Estimates, from a fitted model

For each compound: ML-estimated out-of-plane lattice constant [Å]; ML-estimated formation energy [eV/atom]; ML-estimated coefficient of thermal conductivity [W/m·K]; ML-estimated melting point [K]
SbF5 (P63/mmc) = 7.43 -2.3 2.40 350
Lu5 Mg4 Na1 (R3m) = 20.34 -0.07 20.8 1100
Ba0.17Co0.83SnH4 (P4/nmm) = 7.74 -0.03 2.13 600
Fe6 Ge6 Ho1 (P6/mmm) = 7.92 -0.29 4.58 1400
H6C3N2F3 (R3c) = 11.45 -0.62 2.07 270
Ba5In2Ga2IrClO13 (P63/mmc) = 16.70 -2.4 1.85 1700
BaTi₀.₆Mn₀.₄O₃ (R-3m) = 14.69 -3.1 2.18 1900
Bi5 Mn1 Sr3 (P6₃/mcm) = 7.18 -0.69 5.1 1100